A machine-learned model estimated all of the following values to approximate the stated functional; they are not calculations or measurements. Some random noise has been added.

The interfacial dopant segregation energy obtained with surrogate r2SCAN meta-GGA for an interstitial lithium atom located at the Si(111)/Zr$_2$Cu (relaxed from COD 1524981) boundary (remark: an idealized interface) is -0.9 eV.
The predicted interface segregation energy (referenced to the dopant inside the semiconductor, negative if the best interface site attracts it) for an extra lithium atom between lattice sites at an interface site in the VN/Si(110) stack (remark: an idealized interface), using surrogate r2SCAN meta-GGA, is -0.72 eV.
[surrogate r2SCAN+rVV10] The work of separation for an interface holding magnesium at a dose of 7.9e14 cm^-2 between Pd(111) and TiN(110) (remark: this method has passed no lab check, and failed one on pairs that react) is about 3.2 J m-2.
When the palladium interstitial attached to a vacancy whose nearest neighbours include three Se in diamond cubic Si (Fd-3m) is treated with surrogate HSE06 hybrid DFT, the interstitial binding energy (relative to the existing neutral cluster and a distant neutral interstitial, positive if bound) is 1.4 eV.
For the Zr–Sb complex ($\mathrm{Zr_{i}}$–$\mathrm{Sb_{Si}}$) in Si, the pairing energy for neutral defects (energy released on pairing) expected from surrogate HSE06 hybrid DFT is about 0.33 eV.
Modelling a F dopant on a Se site next to a H dopant on a Se site in 2H-WSe2 (P63/mmc) with surrogate HSE06 hybrid DFT, one finds that the association energy (neutral pair from neutral constituents, positive if bound) is 0.8 eV.
With surrogate HSE06 hybrid DFT, the binding energy of the complex (neutral pair from neutral constituents, energy released on pairing) for C on O's site next to Hf on Ti's site in anatase TiO2 (I41/amd) is -0.6 eV.
This section concerns selenium on a host lattice site at the interface of Si(111) with an overlayer of TiCu$_2$Al (remark: an idealized interface), whose interface segregation energy in surrogate r2SCAN meta-GGA is -2.6 eV.
For the Ir(111)/Pt-ended PtCoO$_2$(0001) stack with 0.43 ML of chlorine between the layers (remark: not checked against measurements), surrogate r2SCAN meta-GGA gives the relaxed work of adhesion as 0.3 J m-2.
For a system consisting of the complex formed by a Zr monovacancy and Si-site Cd in zirconium silicate (I4₁/amd, No. 141), the surrogate HSE06 hybrid DFT binding energy Eb for neutral defects (> 0 is attractive) is 2.65 eV.
For diamond cubic Si (#227) containing the Sc_i defect attached to the Be2V cluster (remark: all defects neutral), the interstitial-to-cluster binding energy expected from surrogate HSE06 hybrid DFT is 3.9 eV.
Our surrogate r2SCAN+rVV10 estimate of the relaxed interfacial work of separation for the interface between Cu$_3$Au(111) and rutile-structured TiO$_2$(110) containing 9.4e14 sulfur atoms per square centimetre (remark: this method failed a lab check: a work of adhesion's change between two substrates) is 0.4 J m-2.
Based on surrogate r2SCAN meta-GGA, the interfacial dopant segregation energy for substitutional carbon at the Ru$_2$Si/Ge(111) interface (remark: an idealized interface) is estimated at -0.1 eV.
Based on surrogate HSE06 hybrid DFT, the E_bind (positive if bound) for neutral pair from neutral constituents for a F interstitial adjacent to a Sc interstitial in zincblende Si0.5Ge0.5 (ordered mixed crystal) is estimated at 2.1 eV.
For the binding energy for neutral pair from neutral constituents (isolated defects minus complex) of the Te–Zr complex (Te_O–Zr_i) in bixbyite In2O3, surrogate HSE06 hybrid DFT yields about -0.49 eV.
As for the Sn_Si substitutional defect where Au$_2$Ga meets Si(110) (remark: an idealized interface), the bulk-to-interface transfer energy (dopant energy at the best interface site minus that in the semiconductor) with surrogate r2SCAN meta-GGA comes out at -0.2 eV.
As for substitutional magnesium at the Ru/Ge(111) interface (remark: an idealized interface), the segregation energy (negative when the best interface site is more stable than a site inside the semiconductor) with surrogate r2SCAN meta-GGA comes out at -2.3 eV.
